Machine-learning estimates, not calculations

According to estimated HSE, a complex of Ga at the Ti position and Ta at the Ti position in tetragonal strontium titanate has a pair binding energy (positive = bound) for neutral defects of 3.01 eV.
At the estimated HSE level, a complex of Lu at the In position and Te at the O position in bixbyite indium oxide [Ia-3, No. 206] (remark: shallow levels aren't counted) shows a transition level ε(4+/6+) measured from the VBM of 0.59 eV.
According to ML-estimated HSE, a complex of As at the Zr position and W at the Zr position in monoclinic zirconia has a pair binding energy (positive = bound) for neutral defects of 1.08 eV.
According to ML-predicted r²SCAN, migration of the Si interstitial in fluorite-type calcium fluoride (q=0) has a migration barrier of 0.78 eV.
At the ML-HSE level, Sn on Hf's site next to interstitial O in HfO2 [Pca21] shows a pair binding energy (positive = bound) for Sn_Hf′′ + O_i′′ → (Sn_Hf-O_i)′′′′ of 0.24 eV.
At the surrogate HSE level, As on Ga's site next to P on Ga's site in zinc-blende GaAs [F-43m] shows a pair binding energy (positive = bound) for As_Ga^× + P_Ga^• → (As_Ga-P_Ga)^• of 0.41 eV.
According to ML-HSE, a complex of interstitial Cu and an O self-interstitial in alpha-alumina [R-3c, No. 167] (remark: shallow levels aren't counted) has a transition level ε(3−/−) measured from the VBM of 7.84 eV.
According to ML-estimated HSE, a complex of Ca at the Ga position and interstitial Cl in CuAu-type InGaAs2 (alloy in an ordered configuration) has a pair binding energy (positive = bound) for Ca_Ga′ + Cl_i^• → (Ca_Ga-Cl_i)^× of 0.69 eV.
According to ML-HSE, F on O's site next to interstitial N in beta-Ga2O3 [C2/m] has a pair binding energy (positive = bound) for Fermi energy at the conduction band edge of 1.13 eV.
According to estimated HSE, a complex of B at the In position and W at the In position in indium phosphide has a pair binding energy (positive = bound) for B_In^× + W_In^× → (B_In-W_In)^× of 0.05 eV.
At the ML-predicted HSE level, a complex of S at the O position and Sn at the Ga position in IGZO [P2/m, No. 10] (alloy in an ordered configuration) shows a pair binding energy (positive = bound) for S_O^× + Sn_Ga^• → (S_O-Sn_Ga)^• of -0.01 eV.
According to ML-estimated HSE, a complex of W at the B position and Zn at the B position in zinc-blende boron arsenide (remark: shallow levels aren't counted) has a transition level ε(0/+) measured from the VBM of 1.08 eV.
According to ML-predicted HSE, As on Mo's site next to a vacancy of S in 2H-MoS2 [P63/mmc] has a pair binding energy (positive = bound) for neutral defects of 0.9 eV.
According to ML-HSE, a complex of Cl at the Si position and F at the C position in beta-silicon carbide (remark: shallow levels aren't counted) has a transition level ε(0/+) measured from the VBM of 1.78 eV.
According to estimated r²SCAN, Nb migration by the vacancy mechanism in Ge [Fd-3m] (diamond-cubic, on Ge's site, paired with a vacancy of Ge, charge 0) has a migration barrier of 1.45 eV.
According to estimated HSE, P on Si's site next to Sn on Si's site in zinc-blende SiGe [F-43m] (an ordered alloy) has a pair binding energy (positive = bound) for neutral defects of 0.03 eV.
At the ML-predicted HSE level, a complex of an O-on-Be antisite and Ti at the Be position in alpha-beryllium oxide shows a pair binding energy (positive = bound) for neutral defects of 2.78 eV.
At the surrogate HSE level, a complex of substitutional vanadium and a C self-interstitial in diamond (carbon) (remark: shallow levels aren't counted) shows a transition level ε(−/0) measured from the VBM of 3.38 eV.
According to ML-HSE, migration of the Sc interstitial in garnet YAG (q=+3) has a migration barrier of 1.26 eV.
According to ML-estimated r²SCAN, vacancy-assisted diffusion of substitutional Re on Ti sites in C54 titanium disilicide has a migration barrier of 4.73 eV.
At the ML-HSE level, a complex of substitutional Se and interstitial Na in silicon (remark: shallow levels aren't counted) shows a transition level ε(0/+) measured down from the CBM of 0.08 eV.
According to ML-estimated HSE, a complex of Y at the Zn position and an O vacancy defect in zinc oxide has a pair binding energy (positive = bound) for Fermi energy at mid-gap of -0.81 eV.
According to estimated HSE, Cu on Si's site next to a vacancy of O in α-quartz SiO2 [P3221] (remark: shallow levels aren't counted) has a transition level ε(3−/2−) measured down from the CBM of 1.44 eV.
According to ML-predicted HSE, a complex of Li at the Si position and interstitial K in beta-silicon nitride (remark: shallow levels aren't counted) has a transition level ε(0/+) measured down from the CBM of 5.52 eV.